Estimates from a network trained on simulations.

At the ML-DFT (r2SCAN) level, Er(SeO3)F (Pnma) shows an average electron effective mass of 2.58 mₑ. According to ML-r2SCAN+rVV10, triclinic GeMgSeTe₄Y₂ (No. 1) has an average electron effective mass of 0.49 mₑ. According to ML-DFT (r2SCAN), tetragonal AlO₅SiY (No. 87) has an average electron effective mass of 0.96 mₑ. According to ML-HSE06 with spin-orbit coupling where it matters, over all directions, CaV2O6 (C2/m) has an average electron effective mass of 3.8 mₑ. At the ML-DFT (r2SCAN) level, monoclinic Ag₂Cs₂F₁₅LaMg₄ (No. 5) shows an average electron effective mass of 0.64 mₑ. At the ML-DFT (r2SCAN) level, rhombohedral Ca₂Na₃Po₆Ta (No. 146) shows an average electron effective mass of 0.95 mₑ. According to ML-r2SCAN+rVV10, monoclinic C₂F₁₁PSi (No. 12) has an average electron effective mass of 2.45 mₑ. According to ML-DFT (r2SCAN), monoclinic Ba₃O₆W (No. 14) has an average electron effective mass of 0.92 mₑ. At the ML-DFT (r2SCAN) level, Ag2HfSiO5 (Cmcm) shows an average electron effective mass of 0.46 mₑ. According to ML-r2SCAN+rVV10, without spin-orbit coupling, over all directions, RbTlUO4 (I4mm) has an average electron effective mass of 25.4 mₑ. At the ML-r2SCAN+rVV10 level, rhombohedral I₁₁Sr₃Te₃Tl₃Zr₂ (No. 160) shows an average electron effective mass of 1.44 mₑ. At the ML-r2SCAN+rVV10 level, triclinic C₁₁H₉I₂Sr₃O₄ (No. 2) shows an average electron effective mass of 5.6 mₑ. At the ML-r2SCAN+rVV10 level, trigonal AgBr₅Li₄ (No. 156) shows an average electron effective mass of 0.47 mₑ. According to ML-r2SCAN+rVV10, rhombohedral Ag₂Br₆RhTl (No. 148) has an average electron effective mass of 1.17 mₑ. At the ML-r2SCAN+rVV10 level, monoclinic Ca₂Cl₇Sc (No. 14) shows an average electron effective mass of 13.2 mₑ. At the ML-DFT (r2SCAN) level, orthorhombic H₇K₃Mo (No. 42) shows an average electron effective mass of 1.51 mₑ.